YIrPb(30-31) (P-62m); ML-r2SCAN meta-GGA; *CH₃ adsorption energy ΔE from r2SCAN: 0.33 eV
BaP10 (Cmc21), C on P's site; ML-r²SCAN with HSE06 band edges (remark: further charges may be stable); donor level (+/0) above Ev: 0.21 eV